The (010) surface of NaSiBO4 in Cm was studied in ML-r2SCAN+U+rVV10, where its VBM depth below vacuum equals 6.56 eV. Within ML-DFT (r2SCAN), orthorhombic SrPtAs2O5(100) surface in Cmc2_1, No. 36 is found to have a VBM depth below vacuum of 5.08 eV. The (141) surface of GdTl3AgBi3F16 in P21/m was studied in ML-r2SCAN+rVV10, where its VBM depth below vacuum equals 5.93 eV. Within ML-DFT (r2SCAN), orthorhombic Th2Ta2O9(001) surface in C222_1, No. 20 is found to have a VBM depth below vacuum of 6.48 eV. Within ML-r2SCAN+rVV10, the (0001) surface of KTaSe2 in P63/mmc is found to have a VBM depth below vacuum of 2.06 eV. hexagonal Tl3NbO4(10-10) surface in P6_3, No. 173 was studied in ML-DFT (r2SCAN), where its VBM depth below vacuum equals 5.61 eV. Within ML-DFT (r2SCAN), trigonal Cs3LaNb2O8(0001) surface in P-3m1, No. 164 is found to have a VBM depth below vacuum of 5.80 eV. Within ML-r2SCAN+rVV10, the (211) surface of YGaAs2 in Pna21 is found to have a VBM depth below vacuum of 4.53 eV.